- monoclinic Rb₃Bi₂Br₉ (space group P2₁/c): ML-r2SCAN+rVV10 hole effective mass 1.9 mₑ
- Ca3SnF2 (space group Cmcm): ML-r²SCAN bulk modulus B_0 47 GPa
- SrSn0.5Ti0.5O3/NaSbO3 on K0.5Ag0.5TaO3(001): an ML model of a dielectric-dependent hybrid+SOC (remark: this method failed a lab check) VBO (SrSn₀.₅Ti₀.₅O₃ − NaSbO₃) 0.4 eV
- interface of KTaO₃ with KTa₀.₇₅Sb₀.₂₅O₃, pseudomorphic on CaHfO₃(001): an ML model of a dielectric-dependent hybrid+SOC (remark: this method failed a lab check) CBO (KTa₀.₇₅Sb₀.₂₅O₃ − KTaO₃) 0.2 eV
- monoclinic Tl₃Al₁₃S₂₁ (space group Cm): ML-r²SCAN bulk modulus B_0 30 GPa
- interface of In₀.₄₃₇₅Al₀.₅₆₂₅As₀.₃₇₅P₀.₆₂₅ with GaAs₀.₃₇₅P₀.₂₅Sb₀.₃₇₅, pseudomorphic on GaAs(110): ML-HSE06+SOC (remark: this method failed a lab check) VBO (In₀.₄₃₇₅Al₀.₅₆₂₅As₀.₃₇₅P₀.₆₂₅ − GaAs₀.₃₇₅P₀.₂₅Sb₀.₃₇₅) -0.9 eV
- amorphous Lu86La14 oxide: ML-r2SCAN with HSE06's shift (remark: a learned potential made the glass; this method failed a lab check) predicted Tauc-plot optical bandgap 5.1 eV
- rhombohedral MgZnO₂ (space group R3̄m), F incorporated on the O sublattice: ML-HSE06 (remark: further charges may be stable) (+1/0) defect level above the top of the valence band 4.5 eV
- Ti2NiC (space group Cmcm), (101) surface: ML-r²SCAN WF 4.1 eV
- Bi(0001) on MgO(001) (rock salt structure): ML-r2SCAN+rVV10 with HSE06 band edges Φ_Bn 4.2 eV
- PtCoO₂(0001)/SrNb₄O₆(001) junction: ML-r2SCAN+rVV10 (remark: this method failed a lab check) W_sep 3.5 J/m²
- tetragonal CeMg₄Rh₂ (101) (space group P4₂/mnm): ML-r²SCAN WF 3.3 eV
- monoclinic Na₄Sn₃S₈ (space group C2/c): an ML model of an optimally tuned hybrid with spin-orbit coupling predicted VBM–CBM gap 3.5 eV
- Ta5As4 on CdZnTe2(110): ML-r²SCAN γ_int 1.0 J/m²
- tetragonal Ca₃Ga₂O₆ (001) (space group I4/mmm), from the bulk band edges: ML-r2SCAN+U VBM depth below vacuum 4.9 eV
- monoclinic AgNiHgS₄ (space group C2): ML-HSE06 predicted VBM–CBM gap 0.4 eV
- triclinic Mn₃Te₅ (space group P1̄): ML-r2SCAN+rVV10 predicted VBM–CBM gap 0.0 eV
- orthorhombic PrPdGa (space group Pnma): ML-r²SCAN (remark: 4f levels left out) predicted VBM–CBM gap 0.0 eV
- interface of In₀.₁₈₇₅Al₀.₈₁₂₅Sb with Al₀.₈₇₅Ga₀.₁₂₅Sb, pseudomorphic on InP(110): ML-HSE06+SOC (remark: this method failed a lab check) VBO (In₀.₁₈₇₅Al₀.₈₁₂₅Sb − Al₀.₈₇₅Ga₀.₁₂₅Sb) 0.1 eV
- Nb₂C(011̄2) (anti-CdI2 structure)/V(110) interface: ML-r2SCAN+rVV10 (remark: this method failed a lab check) W_sep 4.3 J/m²
- orthorhombic Fe₂FN (010) (space group Pmma): ML-r²SCAN surface energy per unit area 0.6 J/m²
- rhombohedral Ba₃ScIrO₆ (space group R3̄c): ML-HSE06 predicted VBM–CBM gap 3.6 eV
- interface of SrZr₀.₅Ti₀.₅O₃ with Ba₀.₅Pb₀.₅TiO₃, pseudomorphic on BiLuO₃(001): an ML model of a dielectric-dependent hybrid+SOC (remark: this method failed a lab check) VBO (SrZr₀.₅Ti₀.₅O₃ − Ba₀.₅Pb₀.₅TiO₃) -0.8 eV
- hexagonal CaCuPb (101̄0) (space group P6₃/mmc): ML-r²SCAN WF 3.3 eV